ML-r2SCAN meta-GGA predicts that La2Mg4NiIr [Amm2, no. 38] has a reflectivity (450 nm) of 55.9 %. ML-r2SCAN meta-GGA predicts that Nb3GaPd5Pt [P3m1, no. 156] has a shear wave velocity of 2.40 km/s. ML-r2SCAN with HSE06 band edges gives V_{Si} in BaGeSi3O9 [P-6c2, no. 188] (Δμ at the growth limit of lowest defect ΔHf) (remark: further charges may be stable) a formation energy E_f of the defect with charge 0 for a Fermi level at the top of the valence band of 6.19 eV. ML-r2SCAN meta-GGA gives Zn2NaB2 [Immm] an E of 82 GPa.